Within ML-r2SCAN, Nb4InC2O (space group P-6m2, No. 187) is found to have a C33 of 307 GPa. Hf7Pt (space group Immm, No. 71) was studied in ML-r2SCAN, where its C33 equals 188 GPa. Within ML-r2SCAN, Y4Ti3GeRu4 (space group P4/nmm) is found to have a C33 of 128 GPa. Within ML-r²SCAN+rVV10, C8H20N6S2 (space group Cc, No. 9) is found to have a C33 of 23 GPa. Within ML-r2SCAN, Ba2Pd3Ni (space group P-3m1) is found to have a C33 of 91 GPa. Within ML-r2SCAN, V5CoSn6 (space group P2/m, No. 10) is found to have a C33 of 163 GPa. Within ML-r2SCAN, MgInAl6 (space group Amm2, No. 38) is found to have a C33 of 108 GPa. Within ML-r²SCAN+rVV10, La24As12Se9S2O (space group R-3m) is found to have a C33 of 112 GPa. Within ML-r2SCAN, Mg12AgPd4Au (space group P-1) is found to have a C33 of 107 GPa. SrAu3Sb2 (space group P-1, No. 2) was studied in ML-r²SCAN+rVV10, where its C33 equals 89 GPa. Si10H9CuN3O6PV (space group P-1, No. 2) was studied in ML-r²SCAN+rVV10, where its C33 equals 37 GPa. Ba2CaSc2O6 (space group I4/mmm, No. 139) was studied in ML-r2SCAN, where its C33 equals 173 GPa. natisite-type Na2TiGeO5 was studied in ML-r2SCAN, where its C33 equals 111 GPa. Within ML-r2SCAN, BaHf4MgTe2O16 (space group Cmmm, No. 65) is found to have a C33 of 329 GPa. Mg2Sb (space group Cmc2_1, No. 36) was studied in ML-r2SCAN, where its C33 equals 69 GPa. LiGaSnTe4 (space group I-4, No. 82) was studied in ML-r²SCAN+rVV10 and r²SCAN, where its C33 equals 37 GPa. Within ML-r²SCAN+U, RbWF6 (space group R-3, No. 148) is found to have a C33 of 28 GPa. Within ML-r2SCAN, ScY2ZnN (space group P4/mmm, No. 123) is found to have a C33 of 203 GPa. Within ML-r2SCAN, HfPt6Sn (space group P4/mmm) is found to have a C33 of 314 GPa. Zr7Ni2S2 (space group Imm2, No. 44) was studied in ML-r2SCAN, where its C33 equals 195 GPa. Within ML-r²SCAN+rVV10 and r²SCAN, ordered Ba0.5Ca0.5As (space group P-6m2, No. 187) is found to have a C33 of 88 GPa. Within ML-r2SCAN, Sc2Si2O7 (space group P-1, No. 2) is found to have a C33 of 264 GPa. Within ML-r2SCAN, Cu7Sn3TePd3N12 (space group P-42m, No. 111) is found to have a C33 of 212 GPa. Within ML-r²SCAN+rVV10, C20H24Cd2Br4La2S4 (space group P-1) is found to have a C33 of 26 GPa. Within ML-r2SCAN, La3NbO4Se2Br2 (space group P-1, No. 2) is found to have a C33 of 92 GPa. Within ML-r2SCAN, ordered Ba3.5Sr0.5Fe7CuNi4 (space group Pmc2_1, No. 26) is found to have a C33 of 68 GPa. Within ML-r2SCAN, Ir2B (space group P4/nmm, No. 129) is found to have a C33 of 529 GPa. Rh2MoGa (space group Pm, No. 6) was studied in ML-r2SCAN, where its C33 equals 392 GPa. Within ML-r2SCAN, Ba4NiCu3 (space group Pmm2, No. 25) is found to have a C33 of 23 GPa. Within ML-r2SCAN, La3Mg3IrAu2 (space group P-62m, No. 189) is found to have a C33 of 87 GPa. Within ML-r2SCAN, ScZnIn2Bi4Pd8 (space group P-3c1, No. 165) is found to have a C33 of 134 GPa. CaLa4Se5 (space group I4/m) was studied in ML-r²SCAN+rVV10, where its C33 equals 165 GPa.